Surrogate-model predictions

We ran ML-r2SCAN+rVV10 on Ce (111) deposited on Ta-terminated aluminium diboride-structured TaB2 (0001) (remark: this method has passed no lab check, and failed one on pairs that react) and found that its separation work is 3.64 J/m².